interface of K0.5Ag0.5NbO3 with SrSn0.25Ti0.75O3, coherently strained to (001)-oriented Ba0.5Pb0.5Zr0.5Ge0.5O3 | an ML model of a dielectric-dependent hybrid + SOC (remark: this method failed a lab check) | valence-band offset (K0.5Ag0.5NbO3 minus SrSn0.25Ti0.75O3) 0.34 eV
Ga5As11Sb11Te73 glass | ML-HSE06 (remark: a learned potential made the glass) | estimated E_g excluding tail states 1.18 eV
Ca2Rh2Si (space group Fdd2, No. 43), v_Ca (q = 0), Ca-rich | ML-r2SCAN | formation energy 2.42 eV
Ra3BaTaNbO9 (space group P3m1, No. 156) | ML-r2SCAN | average electron effective mass 1.14 m_0
Ni(001)/Al-terminated Ti2AlC(0001) (211 MAX structure) | ML-r²SCAN+rVV10 (remark: this method failed a lab check) | work of separation 4.58 J/m^2
HfNi2Si2/ZnSe(001) contact | ML-r²SCAN with HSE06 band edges (remark: this method failed a lab check) | n-type Schottky barrier 1.20 eV
KTh2(PO4)3 (space group R-3c), (01-12) surface | ML-r2SCAN | ionization energy 6.68 eV
Sr6Mg23 (space group Fm-3m), (100) surface | ML-RPBE | Cl adsorption energy (RPBE) -2.59 eV
Ga2CS (space group I-42d, No. 122), at 300 K | ML-r2SCAN | isotopically pure κ_ph 29.9 W/m-K
Ti6GaGe (space group P-6m2) | ML-r2SCAN | estimated energy gap 0.00 eV
TiO2(101) [P4_2/mnm] grown on monoclinic ZrSe3(001) | ML-r²SCAN+rVV10 with HSE06 band edges | valence-band offset (TiO2 minus ZrSe3) -1.36 eV
Ca2LaPaBi4 (space group P2/m), at 300 K | ML-r²SCAN+rVV10 | isotopically pure κ_ph 5.3 W/m-K
CuH11C10I3N5 (space group Cc, No. 9), O_N | ML-r²SCAN+rVV10 with HSE06 band edges (remark: further charges may be stable) | (-1/0) level relative to the valence band maximum 1.68 eV
Mg2V2O7 (space group P-1, No. 2), N_O, in the growth that favours it most | ML-r²SCAN with HSE06 band edges (remark: further charges may be stable) | formation energy for E_F in the middle of the band gap 3.73 eV
Ta2CuC3 (space group C2/m, No. 12), (1 0 -1) face | ML-r2SCAN | E_vac − E_F 4.50 eV
Se (space group R-3m, No. 166), Ti at infinite dilution | ML-r²SCAN+rVV10 | heat of solution ΔH_sol from the pure element -2.94 eV
Y in Ni at 400 K | ML-r2SCAN | grain boundary segregation free energy -1.69 eV
GaAs0.5625P0.4375/In0.375Ga0.625As on InAs0.5P0.5(001) | ML-HSE06 + SOC (remark: this method failed a lab check) | conduction-band offset (In0.375Ga0.625As minus GaAs0.5625P0.4375) -0.35 eV
Ce2SeTe3 (space group C2/m, No. 12), Cl_Te | ML-HSE06 (remark: further charges may be stable) | (0/+1) level relative to the valence band maximum 0.71 eV
TiO2 (space group Pbcn, No. 60), Li_i, in the growth that favours it most | ML-r²SCAN with HSE06 band edges (remark: further charges may be stable) | formation energy for E_F in the middle of the band gap -0.78 eV
1L-WSSe (S side down) supported on AuIn2(111) | ML-r²SCAN+rVV10 with HSE06 band edges (remark: this method failed a lab check) | n-type Schottky barrier 0.42 eV
20.1Lu2O3·18.8Al2O3·34.7HfO2·26.4TiO2 glass | ML-r2SCAN (remark: a learned potential made the glass) | static relative permittivity 16.2
SrAgTeF (space group P4/nmm), (102) surface | ML-r²SCAN+rVV10 | specific surface energy 0.60 J/m^2
62PbO·17Bi2O3·21.1BaO glass | ML-r²SCAN with HSE06's shift (remark: a learned potential made the glass; this method failed a lab check) | estimated E_Tauc 2.67 eV